# ML estimates for materials that may not exist (not first-principles results)

Within ML-r2SCAN+rVV10, the PrCd(110) (Pm-3m)/AlN(11-20) (P63mc) interface (remark: this method failed a lab check) is found to have a work of separation (WoS) of 1.63 J m-2.
P213 OsSi(110) on C2/m AlNbO4(110) was studied in ML-r2SCAN+rVV10 (remark: this method failed a lab check), where its work of separation (WoS) equals 1.35 J m-2.
Within ML-r2SCAN+rVV10, I-42d AgInSe2(110) on P63mc ZnS(0001)A [4H polytype] (remark: this method failed a lab check) is found to have a work of separation (WoS) of 0.85 J m-2.
Within ML-r2SCAN+rVV10, the Fe(110) (Im-3m)/BaO(100) (Fm-3m) interface (remark: this method failed a lab check) is found to have a work of separation (WoS) of 1.03 J m-2.
the BaO(100) (Fm-3m)/Ge(110) (Fd-3m) interface, lattice match 2 was studied in ML-r2SCAN+rVV10 (remark: this method failed a lab check), where its work of separation (WoS) equals 0.65 J m-2.
the YCu5(0001) (P6/mmm)/K2MgH4(001) (I4/mmm) interface was studied in ML-r2SCAN+rVV10 (remark: this method failed a lab check), where its work of separation (WoS) equals 0.74 J m-2.
Within ML-r2SCAN+rVV10, the Ru(0001) (P63/mmc)/Xe(111) (Fm-3m) interface (remark: this method failed a lab check) is found to have a work of separation (WoS) of 0.28 J m-2.
the Au(100) (Fm-3m)/Bi2Ru2O7(111) (Fd-3m) interface was studied in ML-r2SCAN+rVV10 (remark: this method failed a lab check), where its work of separation (WoS) equals 1.34 J m-2.
Within ML-r2SCAN+rVV10, the AlGaN2(100) (Pmc21) [wurtzite (11-20)]/SrZrO3(001) (Pnma) interface (remark: this method failed a lab check) is found to have a work of separation (WoS) of 2.87 J m-2.
the TaN(10-11) (P-62m)/BaSnO3(110) (Pm-3m) interface was studied in ML-r2SCAN+rVV10 (remark: this method failed a lab check), where its work of separation (WoS) equals 2.75 J m-2.
Within ML-r2SCAN+rVV10, the Ba2NF(10-14) (R-3m)/Nb2Se3(10-1) (P21/m) interface (remark: this method failed a lab check) is found to have a work of separation (WoS) of 0.81 J m-2.
Within ML-r2SCAN+rVV10, C2/c Ta2O5(100) on P42/mnm MgF2(101), fit 2 (remark: this method failed a lab check) is found to have a work of separation (WoS) of 1.76 J m-2.
Within ML-r2SCAN+rVV10, Fd-3m Gd2Ti2O7(100) on Fm-3m KBr(100) (remark: this method failed a lab check) is found to have a work of separation (WoS) of 0.55 J m-2.
Pnma SrCaSn(001) on I-42d CuGaS2(110) was studied in ML-r2SCAN+rVV10 (remark: this method failed a lab check), where its work of separation (WoS) equals 1.20 J m-2.
Within ML-r2SCAN+rVV10, the YGe(001) (Cmcm)/BaNiO3(10-10) (P63/mmc) interface (remark: this method failed a lab check) is found to have a work of separation (WoS) of 2.05 J m-2.
the MgGeN2(010) (Pna21)/TaN(100) (Fm-3m) interface was studied in ML-r2SCAN+rVV10 (remark: this method failed a lab check), where its work of separation (WoS) equals 2.65 J m-2.
Im-3m Ra(110) on I4/mmm NbPd3(001) was studied in ML-r2SCAN+rVV10 (remark: this method failed a lab check), where its work of separation (WoS) equals 2.03 J m-2.
the LiZn(100) (Fd-3m)/TiW(111) (Fd-3m) [bcc (111)] interface was studied in ML-r2SCAN+rVV10 (remark: this method failed a lab check), where its work of separation (WoS) equals 3.24 J m-2.
Within ML-r2SCAN+rVV10, the YSi2(001) (I41/amd)/Ni2In3(0001) (P-3m1) interface, lattice match 2 (remark: this method failed a lab check) is found to have a work of separation (WoS) of 1.99 J m-2.
Within ML-r2SCAN+rVV10, the MgTe2(100) (Pa-3)/BiInO3(110) (Pna21) interface (remark: this method failed a lab check) is found to have a work of separation (WoS) of 0.81 J m-2.
Within ML-r2SCAN+rVV10, Fd-3m ZrMo2(111) on Pm-3m ScPt(110) (remark: this method failed a lab check) is found to have a work of separation (WoS) of 3.84 J m-2.
Within ML-r2SCAN+rVV10, the MgTi2O5(001) (Cmcm)/BaO2(001) (I4/mmm) interface, lattice match 2 (remark: this method failed a lab check) is found to have a work of separation (WoS) of 0.71 J m-2.
P-6m2 LiPd(10-11) on I-42d CuAlS2(110) was studied in ML-r2SCAN+rVV10 (remark: this method failed a lab check), where its work of separation (WoS) equals 1.45 J m-2.
the PtGe(001) (Pnma)/RbLaO2(10-14) (R-3m) interface was studied in ML-r2SCAN+rVV10 (remark: this method failed a lab check), where its work of separation (WoS) equals 1.11 J m-2.